compound  symmetry  case  theory  migration barrier [eV]
Ag7Ge  Fm-3m  Ag migration by the vacancy mechanism, path: the easiest  ML-r²SCAN on a learned potential's paths  0.4
Pr3NaGe4O13  P-1, triclinic  praseodymium hopping between interstitial positions, ion charge: 1, path: the easiest  ML-r²SCAN on a learned potential's paths  1.3
lithium strontium yttrium sulfide LiSrYS3  C2/m, monoclinic  lithium hopping between interstitial positions, ion charge: 2, path: the easiest  ML-r²SCAN on a learned potential's paths  0.6
Mg14MnFeO16  P4/mmm  Fe migration by the interstitial mechanism, charge: 2, path: the easiest  ML-HSE06 on a learned potential's paths  1.4
SrZnS2  Pnma  S migration by the interstitial mechanism, charge: 1, path: the easiest  ML-r²SCAN on a learned potential's paths  0.6
iron niobium nitride Fe2NbN  P63/mmc, hexagonal  nitrogen vacancy hopping, path: the easiest  ML-r²SCAN on a learned potential's paths  2.5
Ti3AlCa4Si4O19F  P-1, triclinic  fluorine hopping between interstitial positions, ion charge: -1, path: the easiest  ML-HSE06 on a learned potential's paths  0.6
Hg2Zn2Mg5Se7S2  C2/m, monoclinic  selenium hopping between interstitial positions, path: the easiest  ML-HSE06 on a learned potential's paths  0.5
FeGaO3  Pnma  Fe migration by the vacancy mechanism, charge: 3, path: the easiest  ML-r²SCAN on a learned potential's paths  1.7
praseodymium(III) oxide  Ia-3, cubic  praseodymium vacancy hopping, ion charge: 3, path: the easiest  ML-r²SCAN on a learned potential's paths  2.4
AlGe2N3  Pnma, orthorhombic  aluminum vacancy hopping, ion charge: 3, path: the easiest  ML-HSE06 on a learned potential's paths  2.1
NiWO4  P2/c  Ni migration by the vacancy mechanism, charge: 2, path: the easiest  ML-r²SCAN+U on a learned potential's paths  1.9
Zn2SnO4  P4122  Zn migration by the vacancy mechanism, charge: 2, path: the easiest  ML-r²SCAN on a learned potential's paths  0.3
Zr6C3O2  C2/m  O migration by the vacancy mechanism, path: the easiest  ML-r²SCAN on a learned potential's paths  2.7
InMo4Se8  F-43m  In migration by the vacancy mechanism, charge: 1, path: the easiest  ML-r²SCAN on a learned potential's paths  1.3
ordered ZnSe0.75S0.25  R3m, rhombohedral  zinc vacancy hopping, ion charge: 2, path: the easiest  ML-r²SCAN+rVV10 on a learned potential's paths  1.1
AgH3C5O3Se  P-1, triclinic  silver vacancy hopping, ion charge: 1, path: the easiest  ML-r²SCAN on a learned potential's paths  0.6
scandium indium oxide ScInO3  P63cm, hexagonal  scandium vacancy hopping, ion charge: 3, path: the easiest  ML-HSE06 on a learned potential's paths  2.3
WRh7 intermetallic  P-6m2, hexagonal  rhodium vacancy hopping, path: the easiest  ML-r²SCAN on a learned potential's paths  1.8
Mn8Na8Cl7F21  C2/m, monoclinic  chlorine vacancy hopping, ion charge: -1, path: the easiest  ML-r²SCAN+U+rVV10 on a learned potential's paths  0.7
bismuth gallium oxide BiGaO3  P63/mmc, hexagonal  oxygen vacancy hopping, ion charge: -2, path: the easiest  ML-r²SCAN on a learned potential's paths  0.7
AgAl intermetallic  C2/m, monoclinic  silver vacancy hopping, path: the easiest  ML-r²SCAN on a learned potential's paths  0.8
Mn2Ba2OS2F2  I4/mmm, tetragonal  fluorine vacancy hopping, ion charge: -1, path: the easiest  ML-r²SCAN on a learned potential's paths  0.6
Ba2TiTaS6  R-3m  Ti migration by the interstitial mechanism, charge: 1, path: the easiest  ML-r²SCAN+rVV10 on a learned potential's paths  1.2